Properties predicted by machine learning for materials that may not exist

| formula | space group | method | remark | result |
|---|---|---|---|---|
| tetragonal Rb$_{2}$CaH$_{4}$(001) with a tetragonal Bi$_{2}$O$_{2}$Se(103) overlayer | - | ML-r2SCAN+rVV10 with HSE06 band edges | - | ΔE$_{v}$ (Bi$_{2}$O$_{2}$Se relative to Rb$_{2}$CaH$_{4}$) 1.2 eV |
| AlN/In0.4375Al0.5625Sb on InSb(001) | - | ML-HSE06 + spin-orbit coupling | this method failed a lab check | ΔE$_{c}$ (In$_{0.4375}$Al$_{0.5625}$Sb relative to AlN) 0.2 eV |
| monolayer ZrS3 on HfTe2 | - | ML-r2SCAN+rVV10 | - | work per unit area to rigidly separate the interface 0.3 J/m2 |
| Ga$_{2}$AsSb(001) contacted by TiIr$_{3}$ | - | ML-r2SCAN with HSE06 band edges | this method failed a lab check | E$_{c}$ − E$_{F}$ at the interface 0.2 eV |
| orthorhombic Rh$_{4}$CoTe | Cmcm | ML-r2SCAN | - | predicted band gap 0.0 eV |
| Au impurity in Ni at T = 850 K | - | ML-r2SCAN | - | free energy of solute segregation to grain boundaries -0.6 eV |
| ML SnS$_{2}$/TaSe$_{2}$ interface | - | ML-r2SCAN+rVV10 | - | work per unit area to rigidly separate the interface 0.2 J/m2 |
| monoclinic Rb$_{2}$PbGeO$_{4}$ | P2$_{1}$/c | ML-r2SCAN+rVV10 | - | CBM effective mass 1.0 m₀ |